Properties predicted by machine learning for real and hypothetical materials (not first-principles results)

* cubic NaCu3Zn4O12 (No. 204): ML-r2SCAN+U resistivity times mean free path 29.8 ×10⁻¹⁶ Ω m²
* GdSb(100)/TiC(100): ML-r2SCAN+rVV10 shortest distance across 2.41 Å
* monoclinic Al9O(MoO6)4(OH) (No. 8): ML-HSE06 estimated least direct gap 4.72 eV
* triclinic ordered Hf0.5Zr0.5Mg4Ag (No. 2): ML-r2SCAN Young's modulus 81 GPa
* monoclinic SrBe2MnF8 (No. 12): ML-r2SCAN+U density 3.38 g/cm³
* monoclinic Lu7BiTa8O32 (No. 5): ML-r2SCAN electron mass (along c) 4.7 m_e
* trigonal Ca3GaO3N (No. 156): ML-r2SCAN volume 13.7 Å³ per atom
* monoclinic Y2Pd4Pt3 (No. 12): ML-r2SCAN resistivity times mean free path 18.2 ×10⁻¹⁶ Ω m²
* trigonal CaMnTeO6 (No. 149), aluminum dopant on a manganese site: ML-HSE06 (remark: further charges may be stable) transition level below conduction band (0/-1) 2.86 eV
* orthorhombic Hf8Ni4N (No. 74), neutral vacancy on the nitrogen sublattice: ML-r2SCAN change of the net moment by a vacancy -0.001 μB
* orthorhombic Fe3SnMoF15 (No. 62): ML-r2SCAN+U estimated least direct gap slope with log volume 0.36 eV
* monoclinic V5W5Si2 (No. 12): ML-r2SCAN states at the Fermi level 0.600 per eV per atom